Compound	Symmetry	Theory	Reflectance R (hν < Eg)
Y2CrVO6	P21/c	ML-r2SCAN+U and HSE06	0.135
tetragonal Li3Cr4H3S2O21	#139	ML-r2SCAN meta-GGA	0.097
rhombohedral Cs3NaNp3S8	#166	ML-HSE06 hybrid DFT	0.133
MgBi2P4O13	P1	ML-r2SCAN meta-GGA	0.079
orthorhombic SrZnHf2O6	#44	ML-HSE06 hybrid DFT	0.108
monoclinic Y2Lu2Al2SiO13	#14	ML-HSE06 hybrid DFT	0.084
monoclinic rubidium tellurite	#12	ML-HSE06 hybrid DFT	0.0573
monoclinic OS	#5	ML-r2SCAN and r2SCAN+rVV10	0.093
orthorhombic MgInGaSe2S2	#46	ML-HSE06 hybrid DFT	0.164
LiInSiO4 olivine	-	ML-r2SCAN meta-GGA	0.076
triclinic CdSb32O47	#1	ML-r2SCAN meta-GGA	0.142
orthorhombic Ca2AlSbO6	#36	ML-r2SCAN meta-GGA	0.085
Al2LaIrO6	P21/c	ML-r2SCAN meta-GGA	0.141
MgRh2HfO6	R3	ML-r2SCAN meta-GGA	0.211
AuSbF6	Fm-3m	ML-HSE06 hybrid DFT	0.0393
triclinic K2Rb4Np3Au8O4	#2	ML-HSE06 hybrid DFT	0.185
triclinic NaIn4AgO6F2	#2	ML-HSE06 hybrid DFT	0.094
monoclinic germanium(IV) sulfate	#12	ML-r2SCAN+U+rVV10 and HSE06	0.0550
monoclinic LiPrO2	#14	ML-r2SCAN meta-GGA	0.115
monoclinic YIn7Se3S7	#12	ML-HSE06 hybrid DFT	0.207
tetragonal Nb7TcB8O32	#121	ML-r2SCAN and HSE06	0.145
rhombohedral SrCo2(AsO4)2	#148	ML-r2SCAN+U and HSE06	0.087
Sb4SiTe7	P-3m1	ML-r2SCAN and r2SCAN+rVV10	0.477
orthorhombic SrO3	#41	ML-r2SCAN and r2SCAN+rVV10	0.0646